README: all listed values are machine-learned estimates of what the stated method would give and should not be cited as calculations or measurements. Some random noise has been added.

For the relaxed separation energy per unit area for the Al3Sc(111)/B-ended HfB2(0001) (aluminium diboride structure) stack with H at 0.88 monolayer coverage between the layers (remark: this method has passed no lab check, and failed one on pairs that react), the ML-predicted r2SCAN+rVV10 value is about 1.3 J/m2.
Modelling the Pd(001)/rock salt-type CaO(001) boundary decorated with P at a dose of 7.0e14 cm^-2 (remark: this method failed a lab check: a work of adhesion's change between two substrates) with ML-predicted r2SCAN+rVV10, one finds that the relaxed separation energy per unit area is 0.7 J/m2.
In this work, the interfacial work of separation (both surfaces relaxed, impurity retained by the one that binds it more strongly) for an interface holding 10.5 atoms of H per square nanometre between Re(0001) and CrB-type VB(111) (remark: this method has passed no lab check, and failed one on pairs that react) at the ML-predicted r2SCAN+rVV10 level is 3.9 J/m2.
For amorphous Hf0.9Si0.1O1.45N0.36 on SiGe(001) with an interstitial Cu atom at the interface (remark: an idealized interface; a learned potential made the glass), we find the ML-predicted r2SCAN segregation energy (best interface site versus semiconductor bulk, negative values favour pile-up) to be -0.4 eV.
As for a single Sc interstitial as a nearest neighbour of substitutional La on the Sn site in litharge-type SnO, the neutral binding energy (referenced to the two isolated neutral defects, positive if pairing is favoured) with ML-predicted HSE06 comes out at 0.5 eV.
The ML-predicted r2SCAN+rVV10 prediction for the interfacial work of separation (both surfaces relaxed, impurity retained by the one that binds it more strongly) of an interface holding Zr at 0.11 monolayer coverage between Al(111) and B-ended aluminium diboride-type VB2(0001) (remark: this method has passed no lab check, and failed one on pairs that react) is 2.7 J/m2.
[ML-predicted HSE06] The binding energy (separated minus paired, all defects neutral) for the Se-on-S substitution directly beside an extra Mn atom on the monolayer in monolayer MoS2 is about 0.8 eV.
What does ML-predicted r2SCAN+rVV10 give for the work of adhesion (energy per area to part the interface into relaxed surfaces, leaving the impurity where the energy is lower) of the Al3Sc(111)/molybdenum disilicide-type WSi2(001) boundary decorated with 4.9 Cl atoms per square nanometre (remark: this method has passed no lab check, and failed one on pairs that react)? about 0.9 J/m².
The film-substrate work of separation (including relaxation, with the impurity remaining on the surface where it is more stable) that ML-predicted r2SCAN+rVV10 assigns to an overlayer of Pd(001) on W2C(111) (ζ-Fe2N structure) with 5.1 C atoms per square nanometre at the buried interface (remark: this method has passed no lab check, and failed one on pairs that react) is 3.26 J/m².
When the Sb(0001)/B-ended aluminium diboride-type ScB2(11-21) interface with F at a coverage of 1.33 ML (remark: this method has passed no lab check, and failed one on pairs that react) is treated with ML-predicted r2SCAN+rVV10, the interfacial work of separation (both surfaces relaxed, impurity retained by the one that binds it more strongly) is 0.5 J/m².
For reference, the ML-predicted HSE06 binding energy (cost of moving the two defects far apart, all species neutral) for silicon with Bi at a site normally held by Si sitting right next to Pd occupying one Si site is about 2.18 eV.
In the case of the Ti_i defect at the boundary between SiGe(001) and a film of Sn (remark: an idealized interface), the interface segregation energy (lowest-energy interface site minus semiconductor bulk site) from ML-predicted r2SCAN is -1.08 eV.
In this work, the binding energy (separated minus paired, all defects neutral) for the nearest-neighbour pair of a single Ta interstitial and interstitial Ta in zinc-blende GaSb at the ML-predicted HSE06 level is 1.20 eV.
The ML-predicted HSE06 functional places the cumulative binding energy for a single B2C2V defect in germanium (remark: all defects neutral) at about 0.35 eV.
Based on ML-predicted HSE06, the interstitial-to-cluster binding energy for the Hf interstitial added to the vacancy-dopant cluster CV in Si (remark: all defects neutral) is estimated at 4.8 eV.
The ML-predicted r2SCAN prediction for the film-substrate work of separation (including relaxation, with the impurity remaining on the surface where it is more stable) of Pd(111) on ZrO2(210) (polar orthorhombic hafnia structure) with B at a dose of 5.2e14 cm^-2 between them (remark: not checked against measurements) is 1.1 J/m2.
For Tl(0001) in contact with TaC(001) (rock salt structure) across an interface containing a sheet density of 3.0e14 F atoms per cm² (remark: not checked against measurements), the relaxed work of separation (cost per unit area of detaching the film, with the impurity on the more favourable face) at the ML-predicted r2SCAN level of theory is 0.56 J/m2.
